Surrogate-model predictions

Calculations on vacancy-assisted diffusion of substitutional Ru on Si sites in diamond-cubic Si (q = -1) with ML-predicted hybrid DFT (HSE06) yield a migration barrier of 1.6 eV.